A fitted model's guesses for possibly hypothetical materials (not first-principles results):

AlSb/Al0.3125Ga0.6875Sb interface, coherently strained to (001)-oriented InAs0.5P0.5 by ML-HSE06 with spin–orbit coupling (remark: this method failed a lab check) => Ev(AlSb) - Ev(Al0.3125Ga0.6875Sb) -0.31 eV
NaCu3TiTe4 (P-1) by ML-r2SCAN => bulk modulus B 26.6 GPa